{"formula": "YGaAl2Se6", "sg": "P-4m2", "xc": "ML-hybrid DFT (HSE06)", "estimated band-gap energy [eV]": 2.0}
{"formula": "Nb2CS2/ML BiOBr junction", "xc": "ML-r2SCAN+rVV10 with HSE06 band edges", "remark": "this method failed a lab check", "electron barrier height [eV]": 0.9}